Q: What does ML-DFT (r2SCAN) give for tetragonal NbPtRhZn in I$\bar{4}$m2?
A: The rms band velocity at the Fermi level is 3.83 ×10⁵ m/s.